Machine-learning estimates, not calculations

Task: estimate the surrogate HSE06 result for N(Si) diffusing via V(Si), q = +1 in 3C-SiC.
Answer: migration barrier 7.37 eV

Q: What does surrogate r2SCAN give for diffusing Te interstitials in the +2 charge state in polar orthorhombic HfO2?
A: The migration barrier is 1.62 eV.

Task: estimate the surrogate r2SCAN result for the Ba interstitial, q = +2 in GeO2 (P3121) (α-quartz).
Answer: rate-limiting migration barrier 0.41 eV

Q: What does ML-estimated r2SCAN give for mobile interstitial Sn in charge state 0 in ZnO (P63mc) (wurtzite)?
A: The diffusion barrier is 0.94 eV.

Q: What does estimated r2SCAN give for interstitial W atoms, q = +2 in ZrO2 (tetragonal)?
A: The long-range migration barrier is 2.51 eV.